Estimates for ideal, clean interfaces

crystal, theory, remark, result
FeAl6 (111) with a tetragonal MoO2 (001) overlayer, ML-predicted r2SCAN+rVV10, -, work of separation per unit area 2.2 J/m²
KDyS2 (10-14) with an Al (110) overlayer, ML-predicted r2SCAN+rVV10, this method failed a lab check: work of separation, work of separation per unit area 0.83 J/m²
CaBr2 (010) with a Mo5Si3 (100) overlayer, ML-predicted r2SCAN+rVV10, this method failed a lab check: work of separation, work of separation per unit area 0.76 J/m²
Mg (0001) with a NiSi (001) overlayer, ML-predicted r2SCAN+rVV10, -, work of separation per unit area 2.08 J/m²
SrPd2 (100) with a LaRu2 (100) overlayer, ML-predicted r2SCAN+rVV10, -, work of separation per unit area 3.17 J/m²
YF3 (010) covered by Be (0001), ML-predicted r2SCAN+rVV10, this method failed a lab check: a work of adhesion's change between two substrates, interface separation energy 0.31 J/m²
Cmce BaB2Se6(001) on Fm-3m Li3Sb(110), ML-predicted r2SCAN+rVV10, -, work of separation per unit area 0.52 J/m²
Ta (100) with a CuAl2 (110) overlayer, ML-predicted r2SCAN+rVV10, -, work of separation per unit area 3.76 J/m²
Ca3V2O8 (11-2) with a TaO2 (100) overlayer, ML-predicted r2SCAN+rVV10, this method failed a lab check: work of separation, work of separation per unit area 1.16 J/m²
SrHg (111) with a PrB6 (111) overlayer, ML-predicted r2SCAN+rVV10, -, work of separation per unit area 1.57 J/m²
Pnma Pt2Ge3(100) on P6/mmm TaB2(0001), ML-predicted r2SCAN+rVV10, -, work of separation per unit area 3.74 J/m²
Ni3B (001) with a CrB (021) overlayer, ML-predicted r2SCAN+rVV10, -, work of separation per unit area 5.85 J/m²